Surrogate-model predictions

Calculations on Mo on In's site next to interstitial In in bixbyite In2O3 in Ia-3 with ML-predicted HSE06 yield an association energy (Fermi level at the host's own trapped hole's level, energy released on pairing) of -2.78 eV.

With ML-predicted HSE06, we obtain for the yttrium-barium pair (Yᵢ–Ba_Y) in bixbyite Y₂O₃ an association energy (Ba_Y¹⁻ + Yᵢ²⁺ -> (Ba_Y–Yᵢ)¹⁺, energy released on pairing) of 0.83 eV.

Calculations on the sulfur-indium pair (SC–InC) in 4H-SiC in P6₃mc, hexagonal with surrogate HSE06 yield an association energy (In_C¹⁻ + S_C⁰ -> (In_C–S_C)¹⁻, energy released on pairing) of 0.28 eV.

Calculations on the titanium-selenium pair (TiHf–SeO) in polar orthorhombic HfO₂ in Pca2₁, orthorhombic with ML-predicted HSE06 yield an association energy (Se_O⁰ + Ti_Hf⁰ -> (Se_O–Ti_Hf)⁰, energy released on pairing) of 0.79 eV.

Calculations on the chromium-sulfur pair (Crᵢ–S_O) in monoclinic Ga₂O₃ with estimated HSE06 yield an association energy (S_O⁰ + Crᵢ¹⁺ -> (S_O–Crᵢ)¹⁺, energy released on pairing) of 0.02 eV.

With ML-predicted HSE06, we obtain for the sulfur-tungsten pair (Sᵢ–W_Mo) in molybdenite (MoS₂) in P6₃/mmc, hexagonal an association energy (W_Mo⁰ + Sᵢ²⁺ -> (W_Mo–Sᵢ)²⁺, energy released on pairing) of 0.15 eV.

With ML-estimated HSE06, we obtain for the carbon-boron pair (CN–BSi) in beta-Si₃N₄ in P6₃/m, hexagonal an association energy (EF at the VBM, energy released on pairing) of 1.6 eV.

With estimated HSE06, we obtain for the nickel-silicon pair (Niᵢ–Si_Al) in wurtzite AlN an association energy (Si_Al¹⁺ + Niᵢ⁰ -> (Si_Al–Niᵢ)¹⁺, energy released on pairing) of 0.2 eV.

Calculations on the oxygen-oxygen pair (Oᵢ–O_N) in wurtzite GaN with estimated HSE06 yield an association energy (O_N¹⁺ + Oᵢ²⁻ -> (O_N–Oᵢ)¹⁻, energy released on pairing) of 2.2 eV.

Calculations on the gallium-barium pair (GaZr–BaZr) in monoclinic ZrO₂ in P2₁/c, monoclinic with estimated HSE06 yield an association energy (neutral defects, energy released on pairing) of 1.72 eV.

Calculations on the hydrogen-iron pair (Hᵢ–Feᵢ) in quartz (SiO₂) in P3₂21, trigonal with estimated HSE06 yield an association energy (neutral defects, energy released on pairing) of 1.67 eV.

With ML-predicted HSE06, we obtain for the lithium-antimony pair (Liᵢ–Sb_Si) in diamond cubic Si an association energy (Sb_Si¹⁺ + Liᵢ¹⁺ + 2 e⁻ -> (Sb_Si–Liᵢ)⁰, energy released on pairing) of -0.1 eV.

Calculations on Ge on In's site next to a vacancy of Ga in InGaZnO4 in P2/m (an ordered alloy) with ML-predicted HSE06 yield an association energy (Ge_In¹⁺ + v_Ga³⁻ -> (Ge_In–v_Ga)²⁻, energy released on pairing) of 1.07 eV.

With estimated HSE06, we obtain for the germanium-copper pair (Geᵢ–Cuᵢ) in diamond-cubic Ge in Fd-3m, cubic an association energy (Cuᵢ¹⁺ + Geᵢ⁰ + e⁻ -> (Cuᵢ–Geᵢ)⁰, energy released on pairing) of 0.56 eV.